# Neural-network predictions for possibly hypothetical materials (not calculations)

ML-r²SCAN+rVV10 with HSE06 band edges predicts that a Ga vacancy defect in Sr5Ga2Sb6 (Pbam) (remark: further charges may be stable) has a (+1/0) donor level above the valence band of 0.28 eV.
ML-DFT-r2SCAN predicts that amorphous Ta70Ti15Si15 oxide (remark: a learned potential made the glass) has a low-frequency dielectric constant of 16.3.
ML-r²SCAN+rVV10 predicts that K(110) on Al-ended Ti3AlC2(0001) (312 MAX structure) (remark: this method failed a lab check) has a work of separation (WoS) of 0.80 J m⁻².
ML-DFT-r2SCAN gives the a-SiO2/a-HfO2 interface with Ti–Al oxide interlayer (cation ratio 75:25) (remark: a learned potential made the glass; this method failed a lab check; the HfO2 is largely crystalline) a ΔVt of 0.006 V.
ML-DFT-r2SCAN predicts that the (211) surface of Zr5Ni4Te10 (Pmma) has a surface energy per unit area of 0.52 J m⁻².
ML-r²SCAN with HSE06 band edges gives the TiPdGe/GaP(001) interface (remark: this method failed a lab check) a Φ_Bn of 1.07 eV.
ML-DFT-r2SCAN gives amorphous 96.4SiO2–3.6Sc2O3 (mol%) (remark: a learned potential made the glass) a predicted gap with tail states of 4.99 eV.
ML-DFT-r2SCAN gives Ba15Ga4W5O36 (R-3) a conduction-band effective mass of 3.4 m_e.
ML-DFT-r2SCAN predicts that BaSiTeO6 (P-31c) has a conduction-band effective mass of 0.61 m_e.
ML-DFT-r2SCAN gives ScZnAl6 (P63/mmc) an elastic shear modulus of 41.7 GPa.
ML-DFT-r2SCAN gives the Cd3AsTe2 (310) surface (Cmc21) an electron work function of 5.30 eV.
ML-RPBE gives the VFe6S8 (100) surface (P1) an adsorption energy of OH calculated with the RPBE functional of 0.23 eV.
ML-DFT-r2SCAN predicts that CrSi on top of amorphous SiO2 (remark: a learned potential made the glass) has an unrelaxed W_ad of 0.46 J m⁻².
ML-DFT-r2SCAN gives In7GeO12 (R-3) a formation enthalpy of -1.74 eV atom⁻¹.
ML-DFT-r2SCAN gives Bi and Mg on each other's sites in Mg5CBi2 (P-3m1) (charge: 0) a site-exchange energy for two neighboring atoms of 2.95 eV.
ML-HSE06 + spin-orbit coupling gives GaSb/Al0.875Ga0.125P on AlAs0.1875P0.8125(110) (remark: this method failed a lab check) a conduction band offset E_c(Al0.875Ga0.125P) − E_c(GaSb) of 0.17 eV.
ML-r²SCAN+rVV10 predicts that CsCuGeTe3 (P2) has a hole effective mass m_p* of 0.97 m_e.
an ML model of the study of a defect (r²SCAN, against HSE06's band edges) predicts that an interstitial Cu atom in Be2Sn2AsP3 (C2) (remark: further charges may be stable) has a defect formation energy at mid-gap under the most favorable growth conditions of 1.52 eV.
ML-DFT-r2SCAN gives amorphous silicon aluminum oxynitride (Al/(Si+Al) = 0.32, N/(N+O) = 0.35) (remark: a learned potential made the glass) a low-frequency dielectric constant of 6.82.
ML-DFT-r2SCAN predicts that K2UTiO6 (Fm-3m) has a hole effective mass m_p* of 1.85 m_e.
ML-DFT-r2SCAN gives La2PdCu3Ge4 (R3m) a plasma frequency ω_p of 4.55 eV.
ML-DFT-r2SCAN gives ZnIn2Te3S (P1) (remark: without LO-TO splitting) an ω_max(Γ) of 289 cm⁻¹.
ML-r²SCAN+U and HSE06 gives TmCrO4 (I4122) a high-frequency dielectric constant ε_∞ of 4.22.
ML-DFT-r2SCAN gives Ca10V6O25 (P-3) a predicted E_gap of 2.91 eV.